PtGeAs (P21/c) by ML-r2SCAN -> compression modulus 140 GPa
RbTh2(PO4)3 (C2/c) by ML-r2SCAN -> compression modulus 98 GPa
Sr3Cu2Sc2O5S2 (I4/mmm) by ML-r2SCAN+rVV10 -> compression modulus 103 GPa
La4HfN4 (C2/m) by ML-r2SCAN -> compression modulus 102 GPa
SrNiC (P21/c) by ML-r2SCAN -> compression modulus 78 GPa
VFe5O3F11 (Pc) by ML-r2SCAN+U -> compression modulus 117 GPa
Mg13AlZn3Se17 (Fdd2) by ML-r2SCAN -> compression modulus 50 GPa
AlTa(BMn3)2 (P2) by ML-r2SCAN+U -> compression modulus 123 GPa
Ba9TlSI5Br3 (R-3m) by ML-r2SCAN -> compression modulus 23 GPa
Hf2Zr5Ga2Ag2PdRh2 (R3) by ML-r2SCAN -> compression modulus 137 GPa
ordered AlI0.75Cl2.25 (C2) by ML-r2SCAN -> compression modulus 8 GPa
PrU2Ti9 (P4/mmm) by ML-r2SCAN -> compression modulus 86 GPa